## orthorhombic LaSi (lanthanum silicide) (space group Pnma, No. 62)
ML-DFT-r2SCAN results
ΔH_f: -0.80 eV per atom